Estimates for ideal, clean interfaces

According to ML-estimated r²SCAN+rVV10, a film of NiSi(111) on Cu₂CdSnTe₄(001) (remark: this method failed a lab check: work of separation) has a work of separation of 1.5 J/m². According to ML-estimated r²SCAN+rVV10, a film of Lu₂Si₂O₇(110) on RuSb₂(010) has a work of separation of 0.46 J/m². According to ML-estimated r²SCAN+rVV10, a film of ZnSe(100) on RuAl₂(001) has a work of separation of 1.1 J/m². According to ML-estimated r²SCAN+rVV10, a film of Cr₃C₂(100) on NdTe(100) has a work of separation of 2.29 J/m².